{"compound": "HfO(SeO3)", "space_group": "Pnma", "system": "Se migration by the vacancy mechanism, charge: 2, path: the easiest", "method": "ML-r2SCAN on a learned potential's paths", "migration barrier [eV]": 1.72}
{"compound": "Sr3Ge4P6", "space_group": "P21/m", "system": "Ge migration by the interstitial mechanism, charge: 3, path: the easiest", "method": "ML-r2SCAN+rVV10 on a learned potential's paths", "migration barrier [eV]": 0.51}
{"compound": "Sr5Zr3Ti2O15", "space_group": "Pc", "method": "ML-DFT (r2SCAN)", "remark": "without LO-TO splitting", "highest-frequency Γ mode without LO–TO splitting [cm^-1]": 831}
{"compound": "solid solution of germanium in copper at a temperature of 450 K", "method": "ML-DFT (r2SCAN)", "intergranular segregation free energy [eV]": -0.40}
{"compound": "C4H10N10O8P2Zn3", "space_group": "C2/c", "method": "ML-r2SCAN+rVV10", "remark": "without LO-TO splitting", "highest-frequency Γ mode without LO–TO splitting [cm^-1]": 3651}
{"compound": "Lu4C3", "space_group": "I-43d", "method": "ML-DFT (r2SCAN)", "incompressibility [GPa]": 104}
{"compound": "Mg2HfZrO6", "space_group": "R3", "method": "ML-G0W0 with spin-orbit coupling", "estimated E_gap [eV]": 7.31}
{"compound": "orthorhombic Si2N2O(110)/tetragonal AlGaAs2(100) [zincblende (110)] heterojunction", "method": "ML-r2SCAN+rVV10 with HSE06 band edges", "valence band discontinuity ΔEv (positive if higher in Si2N2O) [eV]": -2.02}